# Learned estimates of DFT results for possibly hypothetical materials

Ti(0001) on V-terminated 211 MAX-structured V2AlC(0001) by ML-r²SCAN+rVV10 (remark: this method failed a lab check) => W_sep 4.88 J m⁻²